# Neural-network predictions for real and hypothetical materials

When BaInPt (Amm2) is calculated with ML-r²SCAN, the plasma energy is 3.2 eV.

When InCoAl5 (P6_3mc) is calculated with ML-r²SCAN, the plasma energy is 4.8 eV.

We ran ML-r²SCAN on Sr2Ir2GaSn3 (Pmma) and found that its plasma energy is 3.5 eV.

When Ta5Hf4Sn2 (P-1) is calculated with ML-r²SCAN, the plasma energy is 2.5 eV.

When Mg6RhPd5 (Cmmm) is calculated with ML-r²SCAN, the plasma energy is 5.6 eV.

We ran ML-r²SCAN on TaPtTe2 (P21/c) and found that its plasma energy is 1.7 eV.

We ran ML-r²SCAN on HfSb2Ru2 (Fm-3m) and found that its plasma energy is 3.9 eV.

When La2RhAuZn (P2_1/m) is calculated with ML-r²SCAN, the plasma energy is 2.9 eV.

When NdMo6Se8 (R-3) is calculated with ML-r2SCAN+rVV10, from the Fermi surface, the mean plasma frequency is 1.3 eV.

When LaMgCu4 (F-43m) is calculated with ML-r²SCAN, the plasma energy is 4.2 eV.

When CaLa2Ag9 (R-3m) is calculated with ML-r²SCAN, the plasma energy is 3.5 eV.

When Ta2VIr (Pm) is calculated with ML-r²SCAN, the plasma energy is 3.6 eV.

We ran ML-r²SCAN on ordered Ag3In0.5Al0.5 (Pmma) and found that its plasma energy is 7.2 eV.

We ran ML-r2SCAN+rVV10 on CoGaTaS5 (R3m) and found that its plasma energy is 1.4 eV.

When ErFe2Al (Fm-3m) is calculated with ML-r²SCAN, the plasma energy is 4.0 eV.

When AlTa4Te8 (F-43m) is calculated with ML-r2SCAN+rVV10, the plasma energy is 1.2 eV.